{"formula": "CoSi2 on ZnO(10-10)", "xc": "ML-r2SCAN meta-GGA", "interface energy [J/m²]": 0.44}
{"formula": "InAlP₂(110) covered by YNi₃", "xc": "ML-r2SCAN meta-GGA", "interface energy [J/m²]": -0.48}
{"formula": "GaSb(110) covered by VSb₂", "xc": "ML-r2SCAN meta-GGA", "interface energy [J/m²]": 0.79}
{"formula": "NiGa on Si(110), with segregated Zn", "xc": "ML-r2SCAN meta-GGA", "interface energy [J/m²]": 0.64}
{"formula": "BeTe(110) covered by VN", "xc": "ML-r2SCAN meta-GGA", "interface energy [J/m²]": 0.88}
{"formula": "AlN(0001) covered by ZrNi₂Ga", "xc": "ML-r2SCAN meta-GGA", "interface energy [J/m²]": 1.75}
{"formula": "AlGaN₂(0001) covered by ReSi", "xc": "ML-r2SCAN meta-GGA", "interface energy [J/m²]": 1.52}
{"formula": "Mg3La on 3C-SiC(110)", "xc": "ML-r2SCAN meta-GGA", "interface energy [J/m²]": 1.51}
{"formula": "In₂AsP(110) covered by ScCu₂Ga", "xc": "ML-r2SCAN meta-GGA", "interface energy [J/m²]": -0.15}
{"formula": "N-terminated diamond(110) covered by NbTe₂", "xc": "ML-r2SCAN meta-GGA", "interface energy [J/m²]": 4.87}
{"formula": "Ga₂AsSb(110) covered by LaTe", "xc": "ML-r2SCAN meta-GGA", "interface energy [J/m²]": 0.15}
{"formula": "InGaAs₂(110) covered by Pd₂As", "xc": "ML-r2SCAN meta-GGA", "interface energy [J/m²]": 0.47}
{"formula": "AlGaN₂(0001) covered by Mo", "xc": "ML-r2SCAN meta-GGA", "interface energy [J/m²]": 1.71}
{"formula": "Ge(111) covered by Ti₂Pd", "xc": "ML-r2SCAN meta-GGA", "interface energy [J/m²]": 0.07}
{"formula": "AlSb(110) covered by ScSn₂", "xc": "ML-r2SCAN meta-GGA", "interface energy [J/m²]": 0.32}
{"formula": "BeTe(110) covered by Pd₅B₂", "xc": "ML-r2SCAN meta-GGA", "interface energy [J/m²]": 0.77}